Task: estimate the ML model of a dielectric-dependent hybrid with spin–orbit coupling result for the β-Ga2O3/β-Al0.75In0.5Ga0.75O3 interface on a (−201) β-Al1.5In0.5O3 substrate (remark: this method failed a lab check).
Answer: hole barrier from the first layer into the second -0.31 eV

Task: estimate the ML model of a dielectric-dependent hybrid with spin–orbit coupling result for the β-(Al0.75In0.25)2O3/β-Al0.25In0.25Ga1.5O3 interface on a (001) β-In0.25Ga1.75O3 substrate (remark: this method failed a lab check).
Answer: hole barrier from the first layer into the second -0.32 eV

Q: What does an ML model of a dielectric-dependent hybrid with spin–orbit coupling give for KTa0.5Nb0.5O3/Y0.5Bi0.5Al0.25Sc0.75O3 on LaScO3(001) (remark: this method failed a lab check)?
A: The hole barrier from the first layer into the second is -0.66 eV.

Task: estimate the ML model of a dielectric-dependent hybrid with spin–orbit coupling result for the KTa0.25Nb0.75O3/SrTi0.75Ge0.25O3 interface on a (001) SrTiO3 substrate (remark: this method failed a lab check).
Answer: hole barrier from the first layer into the second -0.26 eV

Q: What does an ML model of a dielectric-dependent hybrid with spin–orbit coupling give for the β-(Al0.75Ga0.25)2O3/β-Al0.25In0.25Ga1.5O3 interface on a (010) β-In0.25Ga1.75O3 substrate (remark: this method failed a lab check)?
A: The hole barrier from the first layer into the second is -0.13 eV.

Q: What does an ML model of a dielectric-dependent hybrid with spin–orbit coupling give for the LaGa0.75Sc0.25O3/SrZrO3 interface on a (001) PrScO3 substrate (remark: this method failed a lab check)?
A: The hole barrier from the first layer into the second is 0.54 eV.

Q: What does an ML model of a dielectric-dependent hybrid with spin–orbit coupling give for the La0.5Y0.5Al0.75In0.25O3/KNbO3 interface on a (001) Ba0.5Ca0.5ZrO3 substrate (remark: this method failed a lab check)?
A: The hole barrier from the first layer into the second is -0.44 eV.

Task: estimate the ML model of a dielectric-dependent hybrid with spin–orbit coupling result for the La0.5Bi0.5InO3/SrZr0.25Sn0.75O3 interface on a (001) BaTiO3 substrate (remark: this method failed a lab check).
Answer: hole barrier from the first layer into the second 1.42 eV

Task: estimate the ML model of a dielectric-dependent hybrid with spin–orbit coupling result for the β-Al0.25In0.25Ga1.5O3/β-Al1.25In0.5Ga0.25O3 interface on a (001) β-Ga2O3 substrate (remark: this method failed a lab check).
Answer: hole barrier from the first layer into the second 0.13 eV

Q: What does an ML model of a dielectric-dependent hybrid with spin–orbit coupling give for the Ba0.5Pb0.5ZrO3/SrSnO3 interface on a (001) PbHfO3 substrate (remark: this method failed a lab check)?
A: The hole barrier from the first layer into the second is 1.13 eV.

Q: What does an ML model of a dielectric-dependent hybrid with spin–orbit coupling give for the NaTaO3/CaHfO3 interface on a (001) NdGaO3 substrate (remark: this method failed a lab check)?
A: The hole barrier from the first layer into the second is -0.06 eV.

Q: What does an ML model of a dielectric-dependent hybrid with spin–orbit coupling give for the SrSnO3/CaHf0.25Ti0.75O3 interface on a (001) La0.5Bi0.5LuO3 substrate (remark: this method failed a lab check)?
A: The hole barrier from the first layer into the second is -0.61 eV.

Q: What does an ML model of a dielectric-dependent hybrid with spin–orbit coupling give for the β-Al0.25In0.5Ga1.25O3/β-(Al0.375Ga0.625)2O3 interface on a (001) β-Al1.25Ga0.75O3 substrate (remark: this method failed a lab check)?
A: The hole barrier from the first layer into the second is 0.35 eV.

Task: estimate the ML model of a dielectric-dependent hybrid with spin–orbit coupling result for the K0.5Ag0.5Nb0.75Sb0.25O3/NaNb0.5Sb0.5O3 interface on a (001) Ba0.5Pb0.5HfO3 substrate (remark: this method failed a lab check).
Answer: hole barrier from the first layer into the second 0.39 eV

Q: What does an ML model of a dielectric-dependent hybrid with spin–orbit coupling give for the Sr0.5Pb0.5Zr0.5Hf0.5O3/CaZr0.75Sn0.25O3 interface on a (001) Sr0.5Pb0.5SnO3 substrate (remark: this method failed a lab check)?
A: The hole barrier from the first layer into the second is 1.26 eV.

Q: What does an ML model of a dielectric-dependent hybrid with spin–orbit coupling give for the PbTiO3/SrHf0.25Sn0.75O3 interface on a (001) Sr0.5Pb0.5Hf0.75Ti0.25O3 substrate (remark: this method failed a lab check)?
A: The hole barrier from the first layer into the second is 1.70 eV.

Q: What does an ML model of a dielectric-dependent hybrid with spin–orbit coupling give for the β-(Al0.625Ga0.375)2O3/β-(In0.125Ga0.875)2O3 interface on a (−201) β-Ga2O3 substrate (remark: this method failed a lab check)?
A: The hole barrier from the first layer into the second is -0.40 eV.

Q: What does an ML model of a dielectric-dependent hybrid with spin–orbit coupling give for β-Al1.5In0.5O3/β-AlGaO3 on β-Al1.5In0.25Ga0.25O3(010) (remark: this method failed a lab check)?
A: The hole barrier from the first layer into the second is -0.21 eV.

Task: estimate the ML model of a dielectric-dependent hybrid with spin–orbit coupling result for the SrSn0.5Ti0.5O3/Ba0.5Ca0.5HfO3 interface on a (001) SrTiO3 substrate (remark: this method failed a lab check).
Answer: hole barrier from the first layer into the second 0.02 eV

Q: What does an ML model of a dielectric-dependent hybrid with spin–orbit coupling give for the BiScO3/K0.5Ag0.5Ta0.5Nb0.5O3 interface on a (001) Ba0.5Pb0.5TiO3 substrate (remark: this method failed a lab check)?
A: The hole barrier from the first layer into the second is 0.53 eV.

Task: estimate the ML model of a dielectric-dependent hybrid with spin–orbit coupling result for the PbTiO3/K0.5Na0.5SbO3 interface on a (001) K0.5Ag0.5NbO3 substrate (remark: this method failed a lab check).
Answer: hole barrier from the first layer into the second 1.64 eV

Task: estimate the ML model of a dielectric-dependent hybrid with spin–orbit coupling result for LaAlO3/NaSbO3 on LaAlO3(001) (remark: this method failed a lab check).
Answer: hole barrier from the first layer into the second 0.87 eV

Q: What does an ML model of a dielectric-dependent hybrid with spin–orbit coupling give for the BaSnO3/LaLu0.75Y0.25O3 interface on a (001) PbZr0.5Hf0.5O3 substrate (remark: this method failed a lab check)?
A: The hole barrier from the first layer into the second is -0.85 eV.

Q: What does an ML model of a dielectric-dependent hybrid with spin–orbit coupling give for the β-Al0.5In0.25Ga1.25O3/β-(In0.25Ga0.75)2O3 interface on a (010) β-Al1.5In0.25Ga0.25O3 substrate (remark: this method failed a lab check)?
A: The hole barrier from the first layer into the second is 0.03 eV.